Estimates, from a fitted model

# ML-estimated optical dielectric constant; ML-estimated θ_D [kelvins]; ML-estimated forbidden gap [eV]; ML-estimated linear thermal expansion coefficient [10⁻⁶/K]; ML-estimated Young's modulus [GPa]
O6 Sb2 Te1 = 4.73 307 3.4 11.2 88
aluminum indium nitride Al<sub>0.15</sub>In<sub>0.85</sub>N = 6.2 419 1.5 4.7 162
C(Bi3O5)4 = 5.7 226 3.1 14.6 69
As4In7P3 = 10.6 263 0.79 5.0 78
AlCd3Sb3 (space group R-3) = 15.4 189 0.72 9.9 53
magnesium aluminum gallium oxide Mg<sub>1.07</sub>Al<sub>0.388</sub>Ga<sub>1.552</sub>O<sub>4</sub> = 3.19 648 5.7 7.2 239
Ca3 Co2 I6 O27 = 3.53 313 2.6 19.9 70
I4 O5 = 4.93 170 2.2 31.0 32.1